Machine-learning estimates, not calculations

{"formula": "4H-SiC", "sg": "P6_3mc", "case": "antimony substituting for silicon complexed with nitrogen in an interstitial position", "xc": "estimated HSE", "binding energy (positive if they attract) (Sb_Si(+1) + N_i(-1) → Sb_Si–N_i(0)) [eV]": 0.49}
{"formula": "polar orthorhombic HfO2", "sg": "Pca2_1", "case": "iodine substituting for oxygen complexed with yttrium substituting for hafnium", "xc": "surrogate HSE", "binding energy (positive if they attract) (between neutral defects) [eV]": 5.1}